# Neural-network predictions for real and hypothetical materials

Calculations on cubic Ru$_4$ThP$_{12}$ (space group Im$\bar{3}$) with ML-DFT (r2SCAN) yield a static dielectric constant of 39.2.

With ML-hybrid DFT (HSE06), we obtain for rhombohedral C$_2$F$_6$ (space group R$\bar{3}$) a predicted band gap of 9.86 eV.

With ML-DFT (r2SCAN), we obtain for cubic Cu$_6$Rh$_7$Dy$_4$(211) surface (space group Im$\bar{3}$m) a surface energy of 1.78 J/m2.

With ML-r²SCAN+rVV10, we obtain for amorphous Zn$_{0.45}$Sn$_{0.28}$In$_{0.27}$O$_{1.415}$ (remark: a learned potential made the glass) a density of 6.37 g/cm³.

With ML-DFT (r2SCAN), we obtain for K2GdF5 (space group Pnma) a predicted band gap of 6.56 eV.

Calculations on the In (101)–Si$_3$N$_4$ (10$\bar{1}$0) (α-silicon nitride type) interface with ML-r²SCAN+rVV10 with HSE06 band edges yield an electron barrier of 3.87 eV.

Calculations on amorphous Bi$_2$O$_3$-Al$_2$O$_3$-ZnO (30.5 mol% ZnO and 29.7 mol% Al$_2$O$_3$, balance Bi$_2$O$_3$) with ML-r²SCAN+rVV10 (remark: a learned potential made the glass) yield a Young's modulus of 68 GPa.

With ML-DFT (r2SCAN), we obtain for Mn2AlGe (space group R-3m) a resistivity at 300 K of 35.3 μΩ cm.

Calculations on the (110) surface of LiFeGeO4 (space group Pc) with ML-DFT (r2SCAN) yield an ionization potential of 6.30 eV.

Calculations on H at an interstitial site (H$_{\mathrm{i}}$) in rhombohedral BiSb$_3$Te$_6$ (space group R$\bar{3}$m) with an ML model of the study of a defect (r²SCAN+rVV10, against HSE06's band edges) (remark: further charges may be stable) yield a defect's formation energy in mid-gap, under the growth that favours it of 1.69 eV.

Calculations on a LuB$_2$ contact on InAlAs$_2$ (110) with ML-DFT (r2SCAN) yield an interface energy of 0.99 J/m².

With ML-DFT (r2SCAN), we obtain for a neutral La vacancy in La9YAl2N5 (space group P4/mmm) (La-rich) a formation energy of 1.46 eV.

Calculations on tetragonal Hf$_{24}$Ba$_4$S$_9$N$_{27}$(112) surface (space group P4/nmm) with ML-DFT (r2SCAN) yield a surface energy of 1.35 J/m2.

Calculations on a ZrNi$_2$Si$_2$ contact on Si (111), with interfacial Ti with ML-DFT (r2SCAN) yield an interface energy of 0.58 J/m².

Calculations on Sr2PdIn3 (space group Cm) with ML-DFT (r2SCAN) yield a formation energy of -0.63 eV/atom.

With ML-DFT (r2SCAN), we obtain for tetragonal Ti$_7$Ca$_8$GeO$_{24}$(100) surface (space group I4/m) a surface energy of 1.26 J/m2.